| compound | symmetry | system | method | remark | result |
|---|---|---|---|---|---|
| Ta2MoRuNi2B4 | Pmm2, No. 25 | - | ML-r2SCAN | - | Young modulus 456 GPa |
| AlxGa1−xP (x = 0.8125)/Al0.875Ga0.125As0.25P0.75 interface on a (110) GaSb substrate | - | - | ML-HSE06+SOC | - | estimated E_g(Al0.8125Ga0.1875P) 0.64 eV |
| Mn3Ni4BiSb2O8 | I-4m2, No. 119 | - | ML-r2SCAN+U | - | optical reflectivity R at 650 nm 32.4 % |
| VPd3Cu2 | P4/mmm, No. 123 | - | ML-r2SCAN | - | C44 99.4 GPa |
| Na2CuPS4 | I-4 | - | ML-r2SCAN shifted to the HSE06 gap | - | refractive index n (λ = 589 nm) 2.28 |
| ScIrBi | F-43m | - | ML-r2SCAN | - | mean atomic volume 22.2 Å^3/atom |
| Hf3Cu3SbSe6 | I-42m | - | ML-r2SCAN | - | atomisation energy per atom 4.62 eV atom⁻¹ |
| La6Si9Ag3Ir4O8 | C222, No. 21 | - | ML-r2SCAN | - | smallest principal value of unscreened ħω_p 0.42 eV |
| WCoPdZn | P4mm, No. 99 | - | ML-r2SCAN | - | width of the hyperbolic frequency range 0.000 eV |
| CdZn3O4 | P3m1, No. 156 | - | ML-r2SCAN | - | estimated band gap volume deformation potential -0.25 eV |
| YPd3Zn9 | C2/m, No. 12 | - | ML-r2SCAN | - | ρ_0λ along the best axis 12.6 ×10⁻¹⁶ Ω m² |
| film of TbAs(100) [Fm-3m] on Si(100) [Fd-3m] | - | - | ML-r2SCAN+rVV10 | - | closest atomic contact across the interface 2.41 Å |
| Rb3DyP2S8 | P21, No. 4 | - | ML-r2SCAN+rVV10 and r2SCAN | - | mean longitudinal optical phonon energy 22.8 meV |
| Ag2As3 | R3m, No. 160 | - | ML-r2SCAN+rVV10 | - | λ × ρ_0 21.1 ×10⁻¹⁶ Ω m² |
| AlSiTe3 | C2/m | - | ML-r2SCAN+rVV10 | - | Debye temperature from the mean phonon frequency 332 K |
| Y2Sc5Si3P9Rh22 | P-6, No. 174 | - | ML-r2SCAN | - | optical reflectivity R at 550 nm 50.6 % |
| Pd3Ir | Imm2, No. 44 | - | ML-r2SCAN | - | imaginary dielectric function ε_2 (interband only) at 0.5 eV 168 |
| RbAlSnF6 | Cm, No. 8 | - | ML-r2SCAN+rVV10 | - | θ_D 289 K |
| barium tellurite | P41, No. 76 | - | ML-r2SCAN | - | maximum shear piezoelectric charge constant 14.6 pC/N |
| DyRh3O6 | C2/m, No. 12 | - | ML-r2SCAN | 4f moments left out | net spin moment 0.000 Bohr magnetons per atom |
| V5Nb2W5 | C2/m, No. 12 | - | ML-r2SCAN | - | luminous transmittance of a 10 nm thick film 17.8 % |
| Li2MgSnTe4 | I-42m, No. 121 | Mg antisite on the Li site (Mg_Li) | ML-r2SCAN+rVV10 with HSE06 band edges | further charges may be stable | trap depth E_c − E_t (0/+) 0.07 eV |
| Ca5La2Nd3Mn5O20 | R-3m, No. 166 | - | ML-r2SCAN | 4f moments left out | net spin moment 0.302 Bohr magnetons per atom |
| aluminium fluoride | R-3c, No. 167 | substitutional Sn on the F site (Sn_F) | ML-HSE06 | further charges may be stable | trap depth E_c − E_t (0/+) 4.96 eV |
| In2Hf2O7 | Fd-3m, No. 227 | - | ML-r2SCAN shifted to the HSE06 gap | - | refractive index n (λ = 589 nm) 2.15 |
| SrV13O18 | P1, No. 1 | - | ML-r2SCAN+U | - | ΔE to next VB (same spin) 0.022 eV |
| Cu3TaPdSe2S | Cm | - | ML-r2SCAN | - | highest phonon frequency ω_max 403 1/cm |
| GaGeSbO6 | P42nm, No. 102 | - | ML-HSE06 | - | estimated smallest direct gap 3.30 eV |
| MnIn2Co4O10 | R3, No. 146 | - | ML-r2SCAN+U shifted to the HSE06 gap | - | absorption threshold for vertical transitions at α = 1 μm⁻¹ 2.73 eV |
| HgCo(SeO4)2 | P21/c, No. 14 | - | ML-HSE06 | - | index of refraction 1.81 |
| Sc2H6S2N4 | P21/c, No. 14 | - | ML-r2SCAN+rVV10 shifted to the HSE06 gap | - | absorption threshold for vertical transitions at α = 1 μm⁻¹ 3.99 eV |
| BaAs2Te2S6 | P-1, No. 2 | - | ML-r2SCAN+rVV10 | - | θ_D 168 K |